A fitted model's guesses for real and hypothetical materials (not calculations).

ML-r2SCAN+rVV10 with HSE06 band edges run on cubic Y3Al5O12(110)/hexagonal WSe2(0001) heterojunction finished: band offset VBM(Y3Al5O12) − VBM(WSe2) = -1.72 eV
ML-r2SCAN+rVV10 with HSE06 band edges run on cubic Si(111)/PbFCl-type LaSF(001) heterojunction finished: band offset VBM(Si) − VBM(LaSF) = 2.04 eV
ML-r2SCAN+rVV10 with HSE06 band edges run on rhombohedral YOF(0001)/orthorhombic GeAsSe(001) heterojunction finished: band offset VBM(YOF) − VBM(GeAsSe) = -1.28 eV
ML-r2SCAN+rVV10 with HSE06 band edges run on hexagonal SrCuAs(0001)/rhombohedral Al4C3(0001) heterojunction finished: band offset VBM(SrCuAs) − VBM(Al4C3) = 2.36 eV
ML-r2SCAN+rVV10 with HSE06 band edges run on tetragonal AgAlSe2(101)/t-ZrO2(100) heterojunction finished: band offset VBM(AgAlSe2) − VBM(ZrO2) = 2.81 eV
ML-r2SCAN+rVV10 with HSE06 band edges run on cubic InAs(110)/rhombohedral CdCN2(11-20) heterojunction finished: band offset VBM(InAs) − VBM(CdCN2) = 1.06 eV
ML-r2SCAN+rVV10 with HSE06 band edges run on SbF3(0001) [R-3]/rhombohedral RbPrSe2(0001) heterojunction (remark: 4f levels left out) finished: band offset VBM(SbF3) − VBM(RbPrSe2) = -3.77 eV
ML-r2SCAN+rVV10 with HSE06 band edges run on orthorhombic CaZrO3(010)/rhombohedral Ba3As2O8(0001) heterojunction finished: band offset VBM(CaZrO3) − VBM(Ba3As2O8) = 1.29 eV
ML-r2SCAN+rVV10 with HSE06 band edges run on trigonal SrMg2Bi2(0001)/trigonal Hf2N2S(0001) heterojunction finished: band offset VBM(SrMg2Bi2) − VBM(Hf2N2S) = 1.85 eV
ML-r2SCAN+rVV10 with HSE06 band edges run on orthorhombic CaTiO3(010)/anti-K2NiF4-type Ca4P2O(110) heterojunction finished: band offset VBM(CaTiO3) − VBM(Ca4P2O) = -3.25 eV
ML-r2SCAN+rVV10 with HSE06 band edges run on cubic BaZrO3(100)/orthorhombic perovskite BaTiO3(100) heterojunction finished: band offset VBM(BaZrO3) − VBM(BaTiO3) = -0.15 eV
ML-r2SCAN+rVV10 with HSE06 band edges run on rhombohedral RbHoSe2(10-14)/cubic SrTiO3(100) heterojunction (remark: 4f levels left out) finished: band offset VBM(RbHoSe2) − VBM(SrTiO3) = 2.42 eV
ML-r2SCAN+rVV10 with HSE06 band edges run on tetragonal SnO(001)/cubic AlAs(110) heterojunction, lattice match 2 finished: band offset VBM(SnO) − VBM(AlAs) = 0.58 eV
ML-r2SCAN+rVV10 with HSE06 band edges run on triclinic HfZrO4(001) [baddeleyite (001)]/anti-K2NiF4-type Ca4Bi2O(001) heterojunction finished: band offset VBM(HfZrO4) − VBM(Ca4Bi2O) = -4.57 eV
ML-r2SCAN+rVV10 with HSE06 band edges run on rhombohedral ZnGeO3(0001)/cubic SrSe(100) heterojunction finished: band offset VBM(ZnGeO3) − VBM(SrSe) = -2.38 eV
ML-r2SCAN+rVV10 with HSE06 band edges run on Fm-3m CdF2(110) on F-43m GaAs(110) finished: band offset VBM(CdF2) − VBM(GaAs) = -4.77 eV